Machine-learning estimates, not calculations

- quartz-type GeO2, Mo_int in the +2 charge state: ML-predicted r2SCAN activation energy for migration 1.24 eV
- La2O3 [P-3m1], Re migration by the vacancy mechanism, hexagonal, on La's site, paired with a vacancy of La, charge -2: ML-predicted HSE06 migration barrier 2.57 eV
- SiC, vacancy-mediated Sn_Si (V_Si partner), q = +2, 3C: estimated HSE06 migration barrier 7.69 eV
- MgO [Fm-3m], Te_O + V_O complex in charge state 0, rock-salt: ML-r2SCAN migration barrier 4.85 eV
- bixbyite Sc2O3, diffusing Sb interstitials, q = +1: surrogate r2SCAN migration enthalpy 1.34 eV
- TiO2, Ni substituting Ti and migrating via a Ti vacancy in charge state +2, anatase: ML-predicted r2SCAN energy barrier for diffusion (excluding formation) 2.35 eV
- Cu2O, mobile interstitial C in the +4 charge state, cuprite: ML-r2SCAN migration energy 1.06 eV
- ZnTe, Fe_Zn with a neighbouring V_Zn in charge state -2, zinc-blende: estimated HSE06 migration energy 1.28 eV
- SnO, +1 state of N atom at an interstitial site, tetragonal: ML-estimated HSE06 rate-limiting migration barrier 1.43 eV
- monoclinic HfO2, diffusing I interstitials with charge -1: ML-estimated r2SCAN migration enthalpy 1.72 eV
- BeO [P63mc], diffusing In interstitials in charge state +3, wurtzite: ML-HSE06 migration barrier 1.79 eV
- ZrO2 [P21/c], Mo migration by the interstitial mechanism, monoclinic, charge +3: ML-r2SCAN energy barrier for diffusion (excluding formation) 2.51 eV